Note: every value here is a machine-learned estimate of the named method's result; none was calculated or measured. Some random noise has been added.

We report the ML-estimated HSE06 total vacancy-dopant binding energy for a vacancy whose nearest neighbours include one Zn and three Sb in Si (Fd-3m) (remark: all defects neutral) as about 6.55 eV.
Result for the defect in germanium made by adding a single Ti interstitial to a vacancy whose nearest neighbours include three P, ML-estimated HSE06 level, neutral-interstitial binding energy: 3.3 eV.
The table lists the ML-estimated HSE06 pairing energy (isolated neutral defects minus neutral pair, positive if bound) for the Cu-on-Ge substitution immediately neighbouring interstitial vanadium in SiGe, ordered as zinc blende (the real alloy is random) as about 2.3 eV.
Estimated interstitial detachment energy (cost of moving the added interstitial far from the cluster, all species neutral) for an extra Cl atom between lattice sites added to a dopant-vacancy complex of composition Bi4V in Si (ML-estimated HSE06): 0.51 eV.
Using ML-estimated HSE06, we find that the binding energy (energy released when two neutral defects form a neutral pair) for one Fe atom in an interstitial position immediately neighbouring one B atom in an interstitial position in SiGe is 2.5 eV.
At the ML-estimated HSE06 level, the sequential binding energy (energy with which the preformed neutral cluster holds one further neutral interstitial) for the complex formed when the Ru interstitial joins the vacancy-dopant cluster C4V in germanium is about 2.63 eV.
The ML-estimated HSE06 prediction for the interstitial-to-cluster binding energy of the Cu_i defect trapped by a vacancy whose nearest neighbours include two As in silicon (remark: all defects neutral) is about 3.0 eV.
Our ML-estimated HSE06 estimate of the neutral binding energy (referenced to the two isolated neutral defects, positive if pairing is favoured) for the nearest-neighbour configuration of a single vanadium atom replacing Ge and a substitutional Cl atom in germanium is about 2.0 eV.
With exchange and correlation described by ML-estimated HSE06, the pair stabilization energy (energy saved by combining two neutral defects into a neutral complex) for SiGe, ordered as zinc blende (the real alloy is random) with Zr substituting for Si sitting right next to a single Zr atom replacing Si is 0.2 eV.
The predicted pairing energy (isolated neutral defects minus neutral pair, positive if bound) for SiGe containing F at a site normally held by Si and substitutional Cr on the Ge site as nearest neighbours, using ML-estimated HSE06, is about 2.4 eV.
Our ML-estimated HSE06 estimate of the neutral-interstitial binding energy for one Zr atom in an interstitial position added to the SbV cluster in germanium is about 2.7 eV.
